Machine-learned estimates follow: all values approximate what the named method would give, and none is a calculation or measurement. Some random noise has been added.

For the interface segregation energy of LaGe (relaxed from COD 7222537) on Si(110) with the Ge_Si substitutional defect at the interface (remark: an idealized interface), surrogate r²SCAN yields -0.4 eV.
For the Pd interstitial held at a vacancy with four Se on neighbouring lattice sites in diamond-cubic Ge (Fd-3m), the neutral-interstitial binding energy expected from surrogate HSE is about 0.8 eV.
The surrogate HSE value of the association energy (positive if bound) for neutral defects for the complex formed by nitrogen replacing phosphorus and antimony replacing phosphorus (NP–SbP) in 3C-GaP is about 0.59 eV.
Density functional theory with surrogate HSE puts the pair binding energy (energy of the isolated neutral defects minus that of the neutral pair) for the B adatom immediately neighbouring Zr on the Te sublattice in monolayer MoTe2 at 1.9 eV.
The surrogate r²SCAN segregation energy (minimum dopant energy over interface sites minus its energy within the semiconductor) for an interstitial Mo atom at the interface of Si(001) with an overlayer of PtIn2 (relaxed from COD 9009697) (remark: an idealized interface) is -2.1 eV.
